Estimates for ideal, clean interfaces

ML-predicted r²SCAN+rVV10 run on Hf (0001) bonded to YTaO₄ (010) (M′-fergusonite structure) (remark: this method failed a lab check: a work of adhesion's change between two substrates) finished: work of separation (WoS) = 1.75 J/m²
ML-predicted r²SCAN+rVV10 run on Fm-3m LaTe(100) on Cmce P(010) (remark: this method failed a lab check: work of separation) finished: work of interfacial separation = 1.1 J/m²
ML-predicted r²SCAN+rVV10 run on P63/mmc CrSb(10-10) on Fm-3m Mg2Sn(111) (remark: this method failed a lab check: work of separation) finished: work of interfacial separation = 0.76 J/m²
ML-predicted r²SCAN+rVV10 run on P-62m TaN(10-10) on Pnma YAlO3(110) (remark: this method failed a lab check: work of separation) finished: work of interfacial separation = 2.77 J/m²
ML-predicted r²SCAN+rVV10 run on cubic PdCu₃ (110) deposited on C15 LuIr₂ (111) finished: work of interfacial separation = 3.62 J/m²
ML-predicted r²SCAN+rVV10 run on rock-salt TbAs (100) deposited on cubic TmAu (100) finished: work of interfacial separation = 2.12 J/m²
ML-predicted r²SCAN+rVV10 run on cubic Sr₃SnO (110) deposited on cubic Mo₃Ge (100) finished: work of interfacial separation = 1.66 J/m²
ML-predicted r²SCAN+rVV10 run on Fd-3m YNi2(110) on Ia-3 Lu2O3(110) (remark: this method failed a lab check: work of separation) finished: work of interfacial separation = 2.07 J/m²
ML-predicted r²SCAN+rVV10 run on P63/mmc V2AlC(10-10) on Pm-3m HoHg(100) finished: work of interfacial separation = 2.55 J/m²
ML-predicted r²SCAN+rVV10 run on monoclinic TaSe₃ (101̄) deposited on orthorhombic Fe₃Al₂Si₄ (001) finished: work of interfacial separation = 1.58 J/m²
ML-predicted r²SCAN+rVV10 run on tetragonal Sn (101) deposited on tetragonal HgI₂ (001) (remark: this method failed a lab check: work of separation) finished: work of interfacial separation = 0.3 J/m²
ML-predicted r²SCAN+rVV10 run on cubic Pd₃Sn (111) deposited on monoclinic Pt₃Si (111̄) finished: work of interfacial separation = 3.33 J/m²
ML-predicted r²SCAN+rVV10 run on I4/m Hf5Te4(110) on Pnma PbCl2(001) (remark: this method failed a lab check: work of separation) finished: work of interfacial separation = 0.59 J/m²
ML-predicted r²SCAN+rVV10 run on rock-salt ErAs (100) deposited on cubic LaPt₂ (100) finished: work of interfacial separation = 1.96 J/m²
ML-predicted r²SCAN+rVV10 run on orthorhombic V₆Si₅ (010) deposited on orthorhombic Cd₂GeAs₄ (001) (remark: this method failed a lab check: work of separation) finished: work of interfacial separation = 2.07 J/m²
ML-predicted r²SCAN+rVV10 run on cubic HfC (100) deposited on antifluorite K₂Te (110) (remark: this method failed a lab check: work of separation) finished: work of interfacial separation = 0.45 J/m²
ML-predicted r²SCAN+rVV10 run on tetragonal Pt₃Ge (101) deposited on stannite Ag₂ZnSnS₄ (103) (remark: this method failed a lab check: work of separation) finished: work of interfacial separation = 1.56 J/m²
ML-predicted r²SCAN+rVV10 run on P6/mmm CoSn(10-10) on I-4 Ni3P(101) finished: work of interfacial separation = 3.15 J/m²
ML-predicted r²SCAN+rVV10 run on cubic HfO₂ (110) deposited on hexagonal GaN (112̄0) finished: work of interfacial separation = 1.52 J/m²
ML-predicted r²SCAN+rVV10 run on cubic ScPt₃ (110) deposited on cubic YMg (110) finished: work of interfacial separation = 4.85 J/m²
ML-predicted r²SCAN+rVV10 run on V (110) bonded to LiCl (110) (rock salt structure) (remark: this method failed a lab check: a work of adhesion's change between two substrates) finished: work of separation (WoS) = 0.79 J/m²
ML-predicted r²SCAN+rVV10 run on cubic YH₂ (110) deposited on cubic Nb₃Pt (110) finished: work of interfacial separation = 2.72 J/m²
ML-predicted r²SCAN+rVV10 run on fcc Rh (100) deposited on trigonal SrSb₂O₆ (101̄2) (remark: this method failed a lab check: work of separation) finished: work of interfacial separation = 1.79 J/m²
ML-predicted r²SCAN+rVV10 run on Pnma Ni2Si(101) on I-42d CuPN2(100) (remark: this method failed a lab check: work of separation) finished: work of interfacial separation = 2.99 J/m²
ML-predicted r²SCAN+rVV10 run on Fm-3m AgBr(111) on R-3m NiBr2(0001) finished: work of interfacial separation = 0.25 J/m²
ML-predicted r²SCAN+rVV10 run on cubic ZrMo₂ (110) deposited on cubic LaZn (110) finished: work of interfacial separation = 3.15 J/m²
ML-predicted r²SCAN+rVV10 run on Fd-3m TiW(100) [bcc (100)] on P4/nmm ZrS(001) finished: work of interfacial separation = 2.34 J/m²
ML-predicted r²SCAN+rVV10 run on cubic Ir (110) deposited on C49 ZrSi₂ (001) finished: work of interfacial separation = 5.07 J/m²
ML-predicted r²SCAN+rVV10 run on Zr (0001) bonded to PbO (001) (litharge structure) (remark: this method failed a lab check: a work of adhesion's change between two substrates) finished: work of separation (WoS) = 0.94 J/m²
ML-predicted r²SCAN+rVV10 run on L10 NbIr (100) deposited on cubic Ge (100) (remark: this method failed a lab check: work of separation) finished: work of interfacial separation = 3.34 J/m²
ML-predicted r²SCAN+rVV10 run on Cmcm DyCl3(010) on F-43m CdS(110) finished: work of interfacial separation = 0.21 J/m²
ML-predicted r²SCAN+rVV10 run on TaN (101̄1) [P6̄m2] deposited on orthorhombic Cu₂GeTe₃ (010) finished: work of interfacial separation = 2.4 J/m²